Compound	Theory	VBM of KF relative to ZnAl2Se4 [eV]
B1 KF(100) deposited on defect chalcopyrite ZnAl2Se4(100)	ML-r2SCAN+rVV10 with HSE06 band edges	-0.30